Predictions of a model fitted to DFT for known or invented materials

Calculations on the (100) surface of LiBeAs in Imm2 with ML-r2SCAN yield a r2SCAN Ead(NH2) of -0.35 eV.
Calculations on the (100) surface plane of Ge3Be in I-42d, No. 122 with an ML model of the study of adsorption in HSE06+D4 (starting from r2SCAN's structures) yield a HSE06+D4 adsorption energy of oxygen of -1.09 eV.
With an ML model of the study of adsorption in HSE06 (starting from r2SCAN+rVV10's structures), we obtain for the (111) surface of NiSe6I2 in P-1 an E_ads of CO (HSE06) of -0.11 eV.
Calculations on the (001) surface plane of Rh7Cu11Sb5S23 in Pm, No. 6 with an ML model of the study of adsorption in HSE06+D4 (starting from r2SCAN's structures) yield a HSE06+D4 adsorption energy of sulfur of -0.07 eV.
Calculations on the (100) surface plane of CuZnAlSe3 in C2221, No. 20 with an ML model of the study of adsorption in HSE06+D4 (starting from r2SCAN's structures) yield a HSE06-D4 adsorption energy of CO of -0.69 eV.
With an ML model of the study of adsorption in HSE06+D4 (starting from r2SCAN's structures), we obtain for the (11-21) surface plane of WAlNb in P3212, No. 153 a HSE06+D4 adsorption energy of oxygen of -2.45 eV.
With ML-r2SCAN, we obtain for the (001) surface plane of MnCo2As in I-4m2, No. 119 an energy of sulfur adsorption with the regularized-restored SCAN (r²SCAN) functional of -1.32 eV.
With an ML model of the study of adsorption in HSE06 (starting from r2SCAN's structures), we obtain for the (212) surface plane of Ca3In5CuPt2Au6 in Pmma, No. 51 an E_ads of OH (HSE06) of -0.81 eV.